Machine-learning estimates, not calculations

ML-estimated r²SCAN+rVV10 predicts that Pm-3m Pd3Sn(110) on Pa-3 SrN2O6(110) (remark: this method failed a lab check: work of separation) has a W$_{sep}$ of 0.57 J m-2.

ML-estimated r²SCAN+rVV10 gives 413 MAX phase AlTi$_4$N$_3$(0001) covered by A15 Cr$_3$Si(111) a W$_{sep}$ of 4.94 J m-2.

ML-estimated r²SCAN+rVV10 gives M'-GdTaO$_4$(001) covered by orthorhombic SrNbO$_3$(100) (remark: this method failed a lab check: work of separation) a W$_{sep}$ of 2.05 J m-2.